Compound, Symmetry, Case, Method, Surface energy [J/m²]
intermetallic Eu2CdTl(111) surface, Fm-3m, -, ML-r2SCAN+rVV10, 0.89
Ni8Al2P (nickel aluminum phosphide), Immm, (103) facet, ML-r²SCAN, 2.11
Ca2Si3O8(20-1) surface, C2/m, -, ML-r²SCAN, 0.81
CsRbWSe4, P21/m, (310) surface, ML-r2SCAN+rVV10, 0.21
GdBiY2O8 (gadolinium bismuth yttrium oxide), I-4m2, (110) facet, ML-r2SCAN+rVV10, 1.21
intermetallic Sc5Rh2Au4(041) surface, Pbam, -, ML-r²SCAN, 1.31
YAl31O48 (yttrium aluminum oxide), P1, (210) facet, ML-r²SCAN, 1.80
intermetallic Y12Zn3FePd8(0001) surface, P3m1, -, ML-r²SCAN, 1.11
SrTi(CN2)3, R3c, (10-14) surface, ML-r²SCAN, 0.53
BaCr2SnS5 (barium chromium tin sulfide), C2/m, (131) facet, ML-r2SCAN+rVV10, 0.58
AgIn5Hf2(BO3)8(10-11) surface, P63/m, -, ML-r²SCAN, 1.09
Am3V2S9, Pbcm, (010) surface, ML-r²SCAN, 0.50
CoTa2O6, P42/mnm, (103) surface, ML-r²SCAN, 1.22
SrZnMoF7 (strontium zinc molybdenum fluoride), P21/c, (110) facet, ML-r²SCAN, 0.58
SrCdOSe(21-30) surface, P63mc, -, ML-r²SCAN, 0.61
Zr4Ge4C6SO, Pm-3m, (100) surface, ML-r²SCAN, 0.60